Surrogate-model predictions

At the ML-HSE level, Be on C's site next to Y on C's site in 3C-SiC (F-43m) (remark: shallow levels aren't counted) shows a (3+/2+) CTL above the VBM of 0.05 eV.
According to estimated HSE, a substitutional Lu impurity at the Hf site neighboring a substitutional Ta impurity at the Hf site (Lu_Hf–Ta_Hf) in polar orthorhombic hafnium oxide (#29) (remark: shallow levels aren't counted) has a (0/1−) CTL above the VBM of 4.82 eV.
According to surrogate HSE, a substitutional Mn impurity at the Ga site neighboring a substitutional Sb impurity at the Ga site (Mn_Ga–Sb_Ga) in gallium nitride has an E_bind (neutral pair from neutral constituents, energy cost of separating the pair) of 2.56 eV.